β-(In0.125Ga0.875)2O3/β-Al0.75In0.5Ga0.75O3 interface, coherently strained to (010)-oriented β-AlIn0.25Ga0.75O3 by an ML model of a dielectric-dependent hybrid + spin-orbit coupling (remark: this method failed a lab check) => CBO (β-Al0.75In0.5Ga0.75O3 relative to β-In0.25Ga1.75O3) 0.19 eV
trigonal Co4Ta2O9 (P-3c1) by ML-r²SCAN+U and HSE06 => optical dielectric constant 4.54